Estimates, from a fitted model

For each compound: ML-estimated bulk modulus [GPa]; ML-estimated atomic volume [Å³]; ML-estimated thermal conductivity λ [W/(cm K)]; ML-estimated Debye temperature [K]
RuTe1.72Se0.25 | 123 21 0.056 330
Mo3As7 | 153 17.1 0.079 410
Zr3O2 | 189 14.4 0.077 450
HoCdO3 | 140 14.0 0.0443 340
BiMg2TaO6 | 129 12.1 0.0187 420
BaHf2C | 62 24 0.136 200
Al2Si3Ge3O12 | 86 12.0 0.0403 550
Pb2Sm2O7 | 163 14.1 0.0182 380
Zn3Al2Si3O12 [Ia-3d, #230] | 179 9.5 0.0388 680
Mn3.26Sn0.74 | 83 14.7 0.055 320
Ag3As | 86 17.7 0.209 190
ZrNi2Sn2 | 127 17.4 0.226 290
VNbO5 | 80 15.0 0.0376 440
Mn3Se2 [R32, #155] | 51 18.3 0.0243 270
CdIn2S3.9O0.1 | 79 22 0.0272 240
KC3 | 26.6 18.7 0.128 280
CaFePF | 83 15.2 0.0425 430
Co3Ru2 [P63/mmc, #194] | 243 12.1 0.440 480
Sr8Ga9.29Si36.71 | 75 20 0.112 400
Sn2PdRuLa2 | 90 24 0.0244 230
Mn2YO4 | 144 11.8 0.0331 480
K2SeI6 | 14.0 40 0.00497 110
Au2NiIn | 144 16.0 0.445 190
K2SrC2S6 | 17.8 25 0.0100 210
P3Ni2C | 146 12.5 0.145 490
SeFe4Sb12 | 88 22 0.0184 290
Fe4Ca2Sr2O10 | 131 12.5 0.0446 470
Al2BaGd2O7 [I4/mmm, #139] | 163 12.0 0.0308 520
SrRbF3 | 42.7 20 0.0237 290
C5H3NaS2 | 13.1 13.5 0.0247 250
Li4S4Si | 37.8 18.1 0.0284 410
Nb2Mn3O8 | 150 11.6 0.0269 460